Estimated by a model fitted to DFT

{"formula": "film of orthorhombic vanadium monoboride (010) on rhombohedral silver indium oxide (01-12)", "xc": "estimated r²SCAN+rVV10", "remark": "this method failed a lab check: work of separation", "work of separation [J/m²]": 2.7}
{"formula": "film of monoclinic bismuth vanadate (010) on rhombohedral barium hexafluorostannate (10-10)", "xc": "estimated r²SCAN+rVV10", "work of separation [J/m²]": 0.5}
{"formula": "film of hexagonal yttrium diboride (10-10) on monoclinic tantalum trisulfide (10-1)", "xc": "estimated r²SCAN+rVV10", "work of separation [J/m²]": 2.7}
{"formula": "film of half-Heusler NdPdBi(100) on monoclinic magnesium tungstate (010)", "xc": "estimated r²SCAN+rVV10", "work of separation [J/m²]": 1}
{"formula": "film of monoclinic CuAl(10-1) on trigonal discandium carbide (01-11)", "xc": "estimated r²SCAN+rVV10", "work of separation [J/m²]": 2.5}
{"formula": "film of cubic thorium(IV) phosphide (110) on orthorhombic silver sulfate (111)", "xc": "estimated r²SCAN+rVV10", "work of separation [J/m²]": 2}
{"formula": "Im-3m V(110) on P63/mmc Ti(10-10)", "xc": "estimated r²SCAN+rVV10", "work of separation [J/m²]": 4.7}
{"formula": "P-3m1 MgBe2N2(10-11) on I41/amd CaCrO4(101)", "xc": "estimated r²SCAN+rVV10", "work of separation [J/m²]": 1.2}
{"formula": "film of hexagonal magnesium diboride (10-10) on trigonal hafnium ditelluride (0001)", "xc": "estimated r²SCAN+rVV10", "work of separation [J/m²]": 1}
{"formula": "film of L12 ScRh3(110) on β-Mn-type Mo3Al2C(110)", "xc": "estimated r²SCAN+rVV10", "work of separation [J/m²]": 5}
{"formula": "film of tetragonal tin(101) on cubic praseodymium dihydride (111)", "xc": "estimated r²SCAN+rVV10", "work of separation [J/m²]": 1.3}
{"formula": "film of hexagonal close-packed lutetium(10-10) on orthorhombic CaAg(001)", "xc": "estimated r²SCAN+rVV10", "work of separation [J/m²]": 1.8}
{"formula": "film of orthorhombic iron monoboride (210) on cubic calcium selenide (100)", "xc": "estimated r²SCAN+rVV10", "remark": "this method failed a lab check: work of separation", "work of separation [J/m²]": 1.1}
{"formula": "film of orthorhombic yttrium monosilicide (111) on face-centered cubic rhodium(100)", "xc": "estimated r²SCAN+rVV10", "work of separation [J/m²]": 4.2}
{"formula": "film of tetragonal tungsten disilicide (001) on orthorhombic Nb3B4(001)", "xc": "estimated r²SCAN+rVV10", "work of separation [J/m²]": 5}
{"formula": "film of rhombohedral LiPb(11-20) on rhombohedral bismuth telluride (0001)", "xc": "estimated r²SCAN+rVV10", "remark": "this method failed a lab check: work of separation", "work of separation [J/m²]": 0.5}
{"formula": "Pnma BiCuS2(001) on Fm-3m HgF2(100)", "xc": "estimated r²SCAN+rVV10", "work of separation [J/m²]": 0.8}
{"formula": "I4/mmm In(101) on Cmcm SnSe(111)", "xc": "estimated r²SCAN+rVV10", "remark": "this method failed a lab check: work of separation", "work of separation [J/m²]": 0.6}
{"formula": "film of hexagonal niobium nitride (10-10) on L12 PaIr3(100)", "xc": "estimated r²SCAN+rVV10", "work of separation [J/m²]": 3.2}
{"formula": "film of MgCu2-type ZrW2(110) on monoclinic tantalum diantimonide (20-1)", "xc": "estimated r²SCAN+rVV10", "work of separation [J/m²]": 3.3}
{"formula": "film of trigonal CaCd2P2(10-11) on orthorhombic potassium triselenide (110)", "xc": "estimated r²SCAN+rVV10", "work of separation [J/m²]": 0.6}
{"formula": "film of cubic HoTl(100) on cubic strontium titanate (110)", "xc": "estimated r²SCAN+rVV10", "remark": "this method failed a lab check: work of separation", "work of separation [J/m²]": 2.2}
{"formula": "Fm-3m TaC(100) on Cmcm VB(001)", "xc": "estimated r²SCAN+rVV10", "work of separation [J/m²]": 3.5}
{"formula": "film of monoclinic niobium ditelluride (10-1) on B2 YbIn(100)", "xc": "estimated r²SCAN+rVV10", "work of separation [J/m²]": 1.6}
{"formula": "film of hexagonal vanadium diboride (10-11) on β-TeO3(11-20)", "xc": "estimated r²SCAN+rVV10", "remark": "this method failed a lab check: work of separation", "work of separation [J/m²]": 4.6}
{"formula": "film of orthorhombic silver(III) oxide (110) on orthorhombic Ag5SbS4(110)", "xc": "estimated r²SCAN+rVV10", "work of separation [J/m²]": 1.8}
{"formula": "film of cubic cobalt monosilicide (100) on cubic indium arsenide (100)", "xc": "estimated r²SCAN+rVV10", "remark": "this method failed a lab check: work of separation", "work of separation [J/m²]": 2}
{"formula": "film of orthorhombic Ir3Si4(100) on orthorhombic nickel germanide (101)", "xc": "estimated r²SCAN+rVV10", "work of separation [J/m²]": 3}
{"formula": "film of cubic PtSn2(110) on CaCu5-type ThIr5(0001)", "xc": "estimated r²SCAN+rVV10", "work of separation [J/m²]": 3.3}
{"formula": "film of cubic tetrairon nitride (100) on t-HfO2(100)", "xc": "estimated r²SCAN+rVV10", "remark": "this method failed a lab check: work of separation", "work of separation [J/m²]": 2.2}
{"formula": "Cmcm CrB(111) on P-1 HfZrO4(101) [baddeleyite (-101)]", "xc": "estimated r²SCAN+rVV10", "remark": "this method failed a lab check: work of separation", "work of separation [J/m²]": 1.9}
{"formula": "film of pyrite-type palladium diantimonide (111) on hexagonal gallium(II) sulfide (0001)", "xc": "estimated r²SCAN+rVV10", "remark": "this method failed a lab check: work of separation", "work of separation [J/m²]": 0.5}